Estimated by a model fitted to DFT

Crystal	Case	Method	Remark	0/-1 charge-state transition energy above the VBM [eV]
polar orthorhombic HfO2	nearest-neighbor pair of a vacant Hf site and substitutional N on the O sublattice	surrogate HSE06	shallow levels aren't counted	2.5